Compound	Functional	Remark	Work of separation [J/m²]
ZnSb2O6(100) [P42/mnm] covered by MgAu(100) [Pm-3m]	ML-r2SCAN+rVV10	this method failed a lab check	3.1